All values below are estimates from a machine-learned model of what the named method would give, not calculations or measurements. Some random noise has been added.

Based on ML-estimated r2SCAN meta-GGA, the interface segregation energy (referenced to the dopant inside the semiconductor, negative if the best interface site attracts it) for the K/SiGe(110) heterointerface hosting Al at a site normally held by Si (remark: an idealized interface) is estimated at -0.88 eV.
Our ML-estimated r²SCAN+rVV10 estimate of the relaxed work of adhesion for AlPO₄(101̄2) covered first with Mn at a coverage of 0.44 ML and then with Mo(110) (remark: this method failed a lab check: a work of adhesion's change between two substrates) is 1.5 J/m2.
This section concerns the Ta interstitial at the junction of CaSi and Si(110) (remark: an idealized interface), whose segregation energy (dopant energy at the best interface site minus that inside the semiconductor) in ML-estimated r2SCAN meta-GGA is -0.87 eV.
Within ML-estimated HSE06 hybrid DFT, the association energy for neutral defects (positive means attraction) for the Be–Co complex (Be_Ge–Co_Si) in zinc-blende Si0.5Ge0.5 (ordered alloy) comes to about 0.37 eV.
This section concerns Al on Sn's site next to Cd on Sn's site in alpha-SnO (P4/nmm), whose binding energy (positive if they attract) (between neutral defects) in ML-estimated HSE06 hybrid DFT is about -0.1 eV.
Applied to the Bi–Mn complex (Bi(O)–Mnᵢ) in cubic yttrium sesquioxide (No. 206), ML-estimated HSE06 hybrid DFT gives the binding energy (positive if they attract) (between neutral defects) as 3.3 eV.
The ML-estimated r2SCAN meta-GGA result for the bulk-to-interface transfer energy (dopant energy at the best interface site minus that in the semiconductor) of a single Pd interstitial sitting between the a-Al₀.₆Hf₀.₄O₁.₇ film and the SiGe(100) surface (remark: an idealized interface; a learned potential made the glass) is about 0.17 eV.
What does ML-estimated r2SCAN meta-GGA give for the interface segregation energy (referenced to the dopant inside the semiconductor, negative if the best interface site attracts it) of the Hf interstitial at the buried interface of a-Ti₀.₆Zn₀.₄O₁.₆-covered SiGe(100) (remark: an idealized interface; a learned potential made the glass)? -5.2 eV.
Next is a single Te atom replacing Ge at an interface site in the Ca₅Au₃/Ge(111) stack (remark: an idealized interface), where ML-estimated r2SCAN meta-GGA puts the dopant segregation energy (positive if the dopant prefers the semiconductor interior to every interface site) at -3.41 eV.
According to ML-estimated r2SCAN meta-GGA, the interfacial segregation energy for a single Ti interstitial where Ta₃Au (relaxed from COD 1510309) meets Si(110) (remark: an idealized interface) equals -3.1 eV.
For the E_bind for neutral defects (> 0 is attractive) of Bi on O's site next to interstitial Hf in wurtzite BeO (P63mc), ML-estimated HSE06 hybrid DFT yields 4.8 eV.
Note that the ML-estimated HSE06 hybrid DFT complex binding energy (isolated defects minus complex) for neutral defects for the Br_Si-Pt_Ge complex in zinc-blende SiGe (F-43m, No. 216, an ordered alloy) is 1.80 eV.
Our ML-estimated r2SCAN meta-GGA estimate of the work of separation (relaxed, with the impurity staying on whichever surface gives the lower energy) for Sr-terminated SrSnO₃(010) covered first with Zr at a coverage of 0.22 ML and then with Pd(001) (remark: not checked against measurements) is 1.80 J/m2.
ML-estimated HSE06 hybrid DFT puts the binding energy (positive if they attract) (between neutral defects) for the Na<sub>Si</sub>–Pd<sub>Si</sub> center in diamond cubic Si (Fd-3m, no. 227) at about 2.1 eV.
The ML-estimated HSE06 hybrid DFT value of the full dissociation energy (cost of separating the cluster into a vacancy and individual dopants, all neutral) for a monovacancy with two Ga and two N substituted in its first shell in diamond cubic Si (Fd-3m) is 7.06 eV.
Applied to Zn at an interstitial site paired with Ca replacing Si in zinc-blende SiGe (an ordered alloy), ML-estimated HSE06 hybrid DFT gives the pair binding energy (neutral defects, positive if bound) as 2.6 eV.
Within the ML-estimated r²SCAN+rVV10 approximation, the relaxed adhesion energy (work per area to split the interface, minimized over which surface keeps the impurity) for an interface holding C at 8.9 atoms per nm² between TiAl(101) and Al-terminated V₂AlC(0001) (remark: this method has passed no lab check, and failed one on pairs that react) takes the value about 3.06 J/m2.
